formula & symmetry & case & theory & remark & result \\
\hline
GeP2Zn & I-42d & Rh atom occupying a Zn lattice site & ML-DD-RSH-CAM & further charges may be stable & acceptor ionization energy (0/-) 1.31 eV \\
AlGeTc & C2/c & - & ML-G0W0 with spin-orbit coupling & - & estimated E_g 0.62 eV \\
junction between KxAg1−xNbO3 (x = 0.5) and KNbO3 grown on LaAl0.75Lu0.25O3(001) & - & - & an ML model of a dielectric-dependent hybrid with spin–orbit coupling & this method failed a lab check & valence band discontinuity ΔE_v (positive if higher in K0.5Ag0.5NbO3) 0.60 eV \\
monolayer SnSe in contact with NbSe2 & - & - & ML-r²SCAN+rVV10 with HSE06 band edges & this method failed a lab check & n-type barrier height 1.55 eV \\